Machine-learning estimates for real and hypothetical materials (not calculations):

[ML-r²SCAN+U] tetragonal La2 Ni1 O6 Sb1 in I4/m, no. 87: hole mass (along c) = 1.88 m_e
[ML-r²SCAN+rVV10] orthorhombic Al1 B1 Cr1 H8 in Pnma, no. 62: hole mass (along c) = 4.5 m_e